# Neural-network predictions

When the (100) surface of Cs3ZnCl5 [I4/mcm] is calculated with ML-r²SCAN+U+rVV10, the estimated Eg,surf is 4.83 eV.

We ran ML-r²SCAN+rVV10 on the (010) surface of NaMnInTe₃ [Cm] and found that its estimated Eg,surf is 1.28 eV.

When the (001) surface of LaTa2O5N [Pnma] is calculated with ML-r2SCAN, the estimated Eg,surf is 2.51 eV.

We ran ML-r2SCAN on the (101) surface of Ba₃Sc₂O₆ [I4/mmm] and found that its estimated Eg,surf is 2.57 eV.

When the (112̄0) surface of AgScSe₂ [R3m] is calculated with ML-r²SCAN+rVV10, the estimated Eg,surf is 1.18 eV.

We ran ML-r²SCAN+rVV10 on the (100) surface of MgZn₄S₅ [I4̄m2] and found that its estimated Eg,surf is 2.89 eV.

When the (201) surface of RbKSnS₃ [P1̄] is calculated with ML-r²SCAN+rVV10, the estimated Eg,surf is 2.53 eV.

We ran ML-r2SCAN on the (101̄1) surface of cadmium orthogermanate [R3̄] and found that its estimated Eg,surf is 1.44 eV.